Surrogate-model predictions

When I4₁/a AgTcO₄ (001) on R-3c Ga₂O₃ (01-12) is calculated with estimated r2SCAN+rVV10, the work of interfacial separation is 1.32 J m⁻².
When P63/mmc Lu(10-11) on Fd-3m Si(111) is calculated with estimated r2SCAN+rVV10 (remark: this method failed a lab check: work of separation), the work of interfacial separation is 3.47 J m⁻².
We ran estimated r2SCAN+rVV10 on Fm-3m Ag(100) on F-43m GaAs(110) (remark: this method failed a lab check: work of separation) and found that its work of interfacial separation is 1.16 J m⁻².
When C2/m BiSe2(10-1) on P63/mmc InSe(0001) is calculated with estimated r2SCAN+rVV10, the work of interfacial separation is 0.25 J m⁻².
When Pm-3m YAg(110) on R-3 ZnPtF6(01-12) is calculated with estimated r2SCAN+rVV10 (remark: this method failed a lab check: work of separation), the work of interfacial separation is 5.61 J m⁻².
When I-43m Pd16S7(110) on P4/mmm PdHg(111) is calculated with estimated r2SCAN+rVV10, the work of interfacial separation is 2.66 J m⁻².
We ran estimated r2SCAN+rVV10 on F-43m CdTe (110) on P4/nmm SmSF (001) and found that its work of interfacial separation is 0.24 J m⁻².
We ran estimated r2SCAN+rVV10 on P4/nmm ZrSiS (001) on Pm-3m TbMg (100) and found that its work of interfacial separation is 2.02 J m⁻².